Estimates, from a fitted model

# ML-estimated Poisson ratio; ML-estimated nanoindentation hardness [GPa]; ML-estimated thermal conductivity [W/(m K)]; ML-estimated melting point [kelvin]
PrAsS<sub>4</sub> = 0.29, 2.2, 1.52, 1188
Ti<sub>2</sub>Hf<sub>3</sub>C<sub>2</sub>As<sub>3</sub> = 0.24, 9, 11.0, 2291
TcI<sub>4</sub> (technetium iodide) = 0.26, 0.9, 0.97, 675
KNa (Fm-3m) = 0.34, 0.12, 68, 373
LuCo2Mg = 0.27, 4.6, 21.5, 1330
Ba<sub>0.1</sub>Cu<sub>2.9</sub>As<sub>2</sub>O<sub>8</sub> = 0.27, 5.4, 3.16, 1202
Ce2NdRh2O = 0.35, 4.4, 2.62, 1507
intermetallic Dy<sub>3</sub>Al<sub>5</sub> = 0.22, 4.1, 13.4, 1612
Sr3LiBr7 = 0.30, 0.50, 0.65, 941
PtBr<sub>4</sub> (platinum bromide) = 0.28, 1.1, 1.39, 510
Ti<sub>3</sub>Hf<sub>2</sub>Zr<sub>3</sub>N<sub>2</sub> (titanium hafnium zirconium nitride) (Fm-3m) = 0.27, 6.7, 21.0, 2043
Ti<sub>0.15</sub>Hf<sub>0.85</sub>N<sub>0.87</sub> (titanium hafnium nitride) = 0.25, 25, 23.2, 3155
GeNbTa = 0.29, 8, 14.1, 2387
AlGe<sub>3</sub> (aluminum germanide) = 0.26, 3.1, 27.0, 740
Ga<sub>6</sub>ZnAlN<sub>2</sub> (gallium zinc aluminum nitride) (Pm-3m) = 0.27, 5.1, 16.6, 809
SnGe<sub>2.4</sub>Zr<sub>0.6</sub>Te<sub>4</sub> = 0.25, 1.2, 0.76, 941